According to ML-HSE06 hybrid DFT, a Li vacancy (V_Li) in trigonal MnLiNaSe2 (P3m1) (remark: further charges may be stable) has an E(0/−) - E_VBM of 0.34 eV.
According to ML-r2SCAN with HSE06 band edges, Te on F's site in ZnSnF6 (R-3) (remark: further charges may be stable) has an E(0/−) - E_VBM of 4.95 eV.
According to ML-r2SCAN with HSE06 band edges, F at the S position (F_S) in orthorhombic gallium(III) sulfide (Imm2) (remark: further charges may be stable) has an E(0/−) - E_VBM of 1.64 eV.
According to ML-DD-RSH-CAM, Zr at the Y position (Zr_Y) in monoclinic YAM (P21/c) (remark: further charges may be stable) has an E(0/−) - E_VBM of 6.90 eV.
At the ML-r2SCAN+rVV10 with HSE06 band edges level, B on the Zn site in AgZnBSe3 (#122) (remark: further charges may be stable) shows an E(0/−) - E_VBM of 1.65 eV.
According to ML-r2SCAN with HSE06 band edges, a Cd vacancy (V_Cd) in monoclinic SnCdCu2Se3S (Cm) (remark: further charges may be stable) has an E(0/−) - E_VBM of 0.03 eV.
At the ML-r2SCAN with HSE06 band edges level, B at the C position (B_C) in hexagonal Al5C3N (P63mc) (remark: further charges may be stable) shows an E(0/−) - E_VBM of 0.16 eV.
According to ML-r2SCAN+rVV10 with HSE06 band edges, B at the Te position (B_Te) in monoclinic GaBiTe (Cm) (remark: further charges may be stable) has an E(0/−) - E_VBM of 0.27 eV.
According to ML-r2SCAN with HSE06 band edges, O at the P position (O_P) in rhombohedral BiKP2S6 (R3) (remark: further charges may be stable) has an E(0/−) - E_VBM of 1.48 eV.
According to ML-HSE06 hybrid DFT, F on Te's site in YAgTe2 (P-421m) (remark: further charges may be stable) has an E(0/−) - E_VBM of 1.42 eV.
At the ML-r2SCAN+rVV10 with HSE06 band edges level, O at the Zn position (O_Zn) in rhombohedral ZnK6As2Te (R-3m) (remark: further charges may be stable) shows an E(0/−) - E_VBM of 1.35 eV.
According to ML-HSE06 hybrid DFT, an O vacancy (V_O) in trigonal Ti4La4CaO15 (P-3c1) (remark: further charges may be stable) has an E(0/−) - E_VBM of 4.07 eV.
At the ML-r2SCAN with HSE06 band edges level, a Li-on-Te antisite defect (Li_Te) in monoclinic YHoLi2Te4 (P2/m) (remark: further charges may be stable; 4f levels left out) shows an E(0/−) - E_VBM of 1.54 eV.
At the ML-DD-RSH-CAM level, a Si vacancy (V_Si) in triclinic Sn4Si2TeSe2S5 (P1) (remark: further charges may be stable) shows an E(0/−) - E_VBM of 0.76 eV.
At the ML-r2SCAN with HSE06 band edges level, Cr at the Mn position (Cr_Mn) in wurtzstannite MnCu2GeS4 (remark: further charges may be stable) shows an E(0/−) - E_VBM of 1.61 eV.
At the ML-HSE06 hybrid DFT level, Li at the Zn position (Li_Zn) in monoclinic Be2ZnS3 (Cc) (remark: further charges may be stable) shows an E(0/−) - E_VBM of 0.26 eV.
At the ML-HSE06 hybrid DFT level, P on S's site in Na2Pb3ZrS6 (C2/m) (remark: further charges may be stable) shows an E(0/−) - E_VBM of 0.06 eV.
At the ML-r2SCAN with HSE06 band edges level, P at the Se position (P_Se) in rhombohedral ordered Cd0.2Zn0.8Se (R3m) (remark: further charges may be stable) shows an E(0/−) - E_VBM of 0.40 eV.
According to ML-r2SCAN with HSE06 band edges, In on Ti's site in TiSiO4 (I41/amd) (remark: further charges may be stable) has an E(0/−) - E_VBM of 0.85 eV.
According to ML-r2SCAN with HSE06 band edges, Zn at the Mg position (Zn_Mg) in rhombohedral magnesium cyanamide (R-3m) (remark: further charges may be stable) has an E(0/−) - E_VBM of 4.80 eV.
According to ML-r2SCAN with HSE06 band edges, a B vacancy (V_B) in cubic boron phosphide (F-43m) (remark: further charges may be stable) has an E(0/−) - E_VBM of 0.97 eV.
At the ML-r2SCAN with HSE06 band edges level, Sn at the In position (Sn_In) in monoclinic indium nitrate (Cc) (remark: further charges may be stable) shows an E(0/−) - E_VBM of 3.80 eV.
According to ML-r2SCAN with HSE06 band edges, Mg at the Al position (Mg_Al) in monoclinic AlCu4KS4 (P21) (remark: further charges may be stable) has an E(0/−) - E_VBM of 0.21 eV.
At the ML-HSE06 hybrid DFT level, N on O's site in Hf3O3C2 (Cm) (remark: further charges may be stable) shows an E(0/−) - E_VBM of 0.26 eV.
At the ML-HSE06 hybrid DFT level, Be at the P position (Be_P) in orthorhombic GaLi3P2 (Cmce) (remark: further charges may be stable) shows an E(0/−) - E_VBM of 0.65 eV.
According to ML-DD-RSH-CAM, a Se vacancy (V_Se) in tetragonal ordered Mg0.5Cd0.5Se (I-42d) (remark: further charges may be stable) has an E(0/−) - E_VBM of 3.40 eV.
According to ML-r2SCAN with HSE06 band edges, Si at the N position (Si_N) in rhombohedral strontium cyanamide (R-3m) (remark: further charges may be stable) has an E(0/−) - E_VBM of 2.60 eV.
According to ML-DD-RSH-CAM, P at the S position (P_S) in orthorhombic ZnAg2SiS4 (Pmn21) (remark: further charges may be stable) has an E(0/−) - E_VBM of 1.38 eV.
At the ML-r2SCAN with HSE06 band edges level, interstitial S in Li8N2S (I41md) (remark: further charges may be stable) shows an E(0/−) - E_VBM of 1.89 eV.
At the ML-HSE06 hybrid DFT level, C at the N position (C_N) in orthorhombic GaMg2PN4 (Pmn21) (remark: further charges may be stable) shows an E(0/−) - E_VBM of 1.92 eV.
At the ML-DD-RSH-CAM level, Cr on In's site in InGa3O6 (P-1) (remark: further charges may be stable) shows an E(0/−) - E_VBM of 4.58 eV.
According to ML-r2SCAN with HSE06 band edges, Nb at the Zr position (Nb_Zr) in orthorhombic calcium zirconate (Pnma) (remark: further charges may be stable) has an E(0/−) - E_VBM of 4.85 eV.